## monoclinic iron boride Fe5B2(0 1 1) slab (space group C2/c, No. 15)
ML-DFT (r2SCAN) results
vacuum work function: 4.33 eV

## K2PNp3O12 (space group P-1)
ML-DFT (r2SCAN) results
hole mass: 16.9 m₀

## orthorhombic barium vanadium technetium oxide BaVTc2O7 (space group P2_12_12, No. 18)
ML-r2SCAN+U results
remark: without LO-TO splitting
highest phonon wavenumber at q = 0 (without LO–TO splitting): 813 1/cm

## La2Mg2TaO7 (space group P21)
ML-DFT (r2SCAN) results
remark: without LO-TO splitting
highest phonon wavenumber at q = 0 (without LO–TO splitting): 713 1/cm

## tetragonal BeGe2P2(0 0 1) slab (space group I-4m2, No. 119)
ML-r2SCAN+rVV10 results
specific surface energy: 1.16 J/m²

## P63/mmc Ti(0001) on I41/amd GdVO4(110)
ML-r2SCAN+rVV10 with HSE06 band edges results
remark: this method failed a lab check; 4f levels left out
E_c − E_F at the interface: 0.47 eV

## orthorhombic intermetallic DyZnSn(2 1 0) slab (space group Pnma, No. 62)
ML-DFT (r2SCAN) results
vacuum work function: 4.00 eV

## GaSb/In0.4375Al0.5625As heterostructure, coherently strained to (001)-oriented GaSb
ML-HSE06 + spin-orbit coupling results
remark: this method failed a lab check
band offset CBM(In0.4375Al0.5625As) − CBM(GaSb): -0.24 eV